Estimates from a network trained on simulations for real and hypothetical materials (not calculations).

C14H12Cl2Te2 in C2/c by ML-r2SCAN+rVV10 → me* 2.4 m_e